Output of a DFT surrogate for real and hypothetical materials.

ML-r²SCAN with HSE06 band edges run on Ca2Fe2TaN5 (Pnma, no. 62), point defect Li_Ca, in the growth that favours it most (remark: further charges may be stable) finished: formation energy (E_F = E_g/2) = 1.38 eV
ML-DFT (r2SCAN) run on (0 1 0)-oriented Lu2S3 surface (Fddd, no. 70) finished: valence band maximum below the vacuum level = 5.69 eV
ML-DFT (r2SCAN) run on amorphous aluminum yttrium scandium silicon oxide (Y/(Al+Y+Sc+Si) = 0.24, Sc/(Al+Y+Sc+Si) = 0.17, Si/(Al+Y+Sc+Si) = 0.13) (remark: a learned potential made the glass) finished: ΔE_f = -3.37 eV per atom
ML-r²SCAN with hybrid band edges run on a-Dy0.9La0.1O0.91N0.39 on top of GaN (remark: a learned potential made the glass; this method failed a lab check; 4f levels left out) finished: conduction-edge offset (Dy0.9La0.1O0.91N0.39 minus GaN) = 0.78 eV
ML-r²SCAN+rVV10 run on (0 1 0)-oriented AgGa2AsTe2 surface (Cc, no. 9) finished: γ_surf = 0.48 J/m^2
ML-DFT (r2SCAN) run on Ca2Li2Ba2O5 (Cmcm, no. 63), at 300 K finished: lattice thermal conductivity κ_l in the absence of isotopic disorder = 2.81 W/m·K
ML-r²SCAN with HSE06 band edges run on W5Si3 on a β-Ga2O3(100) substrate (remark: this method failed a lab check) finished: φ_Bn = 0.46 eV
ML-r²SCAN+rVV10 run on GdAgSe2 (I41md, no. 109) finished: CBM effective mass = 0.29 mₑ
ML-DFT (r2SCAN) run on Si4Sn8IrPd2Se9 (Pm, no. 6) finished: bulk modulus B = 53 GPa
ML-DFT (r2SCAN) run on KYHfS4 (Imm2, no. 44) (remark: without LO-TO splitting) finished: highest-frequency Γ mode without LO–TO splitting = 346 cm^-1
ML-hybrid DFT (HSE06) run on CoH2Br2 (C2/m, no. 12) finished: high-frequency dielectric constant ε_∞ = 3.40
ML-DFT (r2SCAN) run on CeCaPO (R-3m, no. 166), at 300 K finished: lattice thermal conductivity κ_l in the absence of isotopic disorder = 6.0 W/m·K
ML-DFT (r2SCAN) run on ScO2 (C2/c, no. 15) finished: ion-clamped dielectric constant (r²SCAN) = 4.46
ML-DFT (r2SCAN) run on Cs2AgAs (Cmcm, no. 63) finished: high-frequency dielectric constant ε_∞ = 6.32
ML-hybrid DFT (HSE06) run on Bi3As5O12 (P1, no. 1) finished: high-frequency dielectric constant ε_∞ = 4.25
ML-DFT (r2SCAN) run on amorphous magnesium niobium strontium aluminum oxide (Nb/(Mg+Nb+Sr+Al) = 0.2, Sr/(Mg+Nb+Sr+Al) = 0.07, Al/(Mg+Nb+Sr+Al) = 0.04) (remark: a learned potential made the glass) finished: static relative permittivity ε_r = 13.8
ML-r²SCAN+rVV10 with HSE06 band edges run on CuPd(110) on a MgO(110) substrate finished: φ_Bn = 3.47 eV
ML-r²SCAN+rVV10 run on amorphous Al17Ge17Te66 (remark: a learned potential made the glass) finished: E = 23.9 GPa
ML-r²SCAN+rVV10 with HSE06 band edges run on monolayer BiOCl on WSi2(110) (remark: this method failed a lab check) finished: φ_Bn = -0.42 eV
ML-r²SCAN+rVV10 run on amorphous Zr-Ti-O (cation ratio Zr:Ti = 52:48) (remark: a learned potential made the glass) finished: energy of formation = -3.50 eV per atom
ML-r²SCAN with HSE06 band edges run on Mo3Ga on 6H-SiC(0001) (remark: this method failed a lab check) finished: φ_Bn = 0.85 eV
ML-hybrid DFT (HSE06) run on Ta2WO6 (P4/m, no. 83) finished: high-frequency dielectric constant ε_∞ = 7.81
ML-DFT (r2SCAN) run on K5Ta2Nb3O10F10 (I4/m), (001) surface finished: valence band maximum below the vacuum level = 5.68 eV
ML-HSE06 with spin–orbit coupling run on Ga0.3125In0.6875As/In0.1875Al0.8125As0.375Sb0.625 grown on In0.8125Al0.1875As(001) (remark: this method failed a lab check) finished: E_v(In0.6875Ga0.3125As) - E_v(In0.1875Al0.8125As0.375Sb0.625) = -0.10 eV